Estimated by a model fitted to DFT

With estimated HSE06, we obtain for Ge on Zr's site next to interstitial C in HfZrO4 in Pc (an ordered alloy) (remark: shallow levels aren't counted) a 0/-2 level, VBM-referenced of 3.76 eV. With ML-estimated HSE06, we obtain for interstitially diffusing Se in the -2 charge state in ZrO2 in P21/c (monoclinic) an activation energy for migration of 1.95 eV.